We study Cd₃Tb₂S₂Cl₈, whose ML-estimated fundamental gap is 4.36 eV.